ML estimates for real and hypothetical materials (not first-principles results):

Q: What does ML-r2SCAN give for the (112) face of Sc₄In₃Ga [No. 123]?
A: The tensile surface stress τ averaged over in-plane directions is 1.21 N/m.

Task: estimate the ML-r2SCAN result for the (10-14) face of Ca₈ScIn₁₅O₃₂ [No. 166].
Answer: tensile surface stress τ averaged over in-plane directions 1.14 N/m

Task: estimate the ML-r2SCAN+rVV10 result for the (201) face of SrCuAlTe₃ [No. 11].
Answer: tensile surface stress τ averaged over in-plane directions 0.51 N/m

Task: estimate the ML-r2SCAN result for the (100) face of orthorhombic silver gallium selenide.
Answer: tensile surface stress τ averaged over in-plane directions 0.39 N/m

Q: What does ML-r2SCAN give for the (001) face of Ce₂Mn₅B₄ [No. 12]?
A: The tensile surface stress τ averaged over in-plane directions is 0.58 N/m.

Task: estimate the ML-r2SCAN result for the (100) face of Sc₂Au₃P₄ [No. 14].
Answer: tensile surface stress τ averaged over in-plane directions 0.82 N/m

Q: What does ML-r2SCAN+U give for the (111) face of MgFeAlO₄ [No. 63]?
A: The tensile surface stress τ averaged over in-plane directions is -0.01 N/m.

Task: estimate the ML-r2SCAN+rVV10 result for the (0001) face of triniobium octabromide [No. 164].
Answer: tensile surface stress τ averaged over in-plane directions -0.02 N/m